These calculated values have been blurred a little, so none is exact

## monoclinic HfO2, Si_Hf-Ti_Hf pair
approximate HSE06 results
charge-conserving binding energy for Si_Hf(+1) + Ti_Hf(0) → Si_Hf–Ti_Hf(+1): 0.34 eV

## wurtzite GaN, Sc_Ga-F_i complex
approximate HSE06 results
remark: Sc_Ga–F_i(+1) can rearrange into a lower defect; Sc_Ga–F_i can rearrange into a lower defect; the host may rearrange around Sc_Ga–F_i(+1); F_i can rearrange into a lower defect
binding energy (Fermi level at the valence band's top): 0.45 eV